| Compound | Symmetry | Functional | Gravimetric heat capacity at constant volume (298 K) [J g⁻¹ K⁻¹] |
|---|---|---|---|
| Nb₃Al₂N | P4₁32 | ML-DFT (r2SCAN) | 0.364 |
| NaAcZrWO6 | P21 | ML-r2SCAN+U | 0.328 |
| Ga28Ge21Bi7P | Imm2 | ML-r2SCAN+rVV10 | 0.268 |
| La4Lu6Co6P2I7 | Pmn21 | ML-DFT (r2SCAN) | 0.207 |
| Y₃Ag₄InTe₈ | R-3m | ML-r2SCAN+rVV10 | 0.214 |
| LaGe₂F₁₁ | Ibam | ML-DFT (r2SCAN) | 0.582 |
| Rb₅TlS₄ | Pmmn | ML-DFT (r2SCAN) | 0.317 |
| MnSc₂TiO₆ | R3 | ML-DFT (r2SCAN) | 0.659 |
| BaIn2Ge2 | P21/m | ML-r2SCAN+rVV10 | 0.234 |
| Ba₆(BP₄O₁₆)(PO₄) | I-4c2 | ML-DFT (r2SCAN) | 0.417 |
| Ba₉La₂U₆Cd₃S₃₀ | Cc | ML-r2SCAN+rVV10 | 0.276 |
| GaCrSbO₆ | P-31c | ML-DFT (r2SCAN) | 0.478 |
| Si₂B₃Pd₅ | C2/m | ML-DFT (r2SCAN) | 0.336 |
| Co₂MnFeS₄ | I-4 | ML-DFT (r2SCAN) | 0.501 |
| PrTiNbO₆ | P-31c | ML-DFT (r2SCAN) | 0.455 |
| GeAs₂O₆F₂ | P-3 | ML-r2SCAN+rVV10 | 0.542 |
| AlNbC₂O₈ | P2/c | ML-r2SCAN+U | 0.671 |
| NbTa₂C₃ | Immm | ML-DFT (r2SCAN) | 0.226 |
| copper tungstate | Pmn2₁ | ML-r2SCAN+U | 0.360 |
| CsSmW2O8 | P2/c | ML-DFT (r2SCAN) | 0.292 |
| Th₈Zn₈As₇PN₈ | Pmmn | ML-DFT (r2SCAN) | 0.234 |
| LaHf₄₂O₈ | P-31m | ML-DFT (r2SCAN) | 0.154 |
| Al2GeO5 | Cmcm | ML-DFT (r2SCAN) | 0.643 |
| NdMg2Si2 | I4/mmm | ML-DFT (r2SCAN) | 0.454 |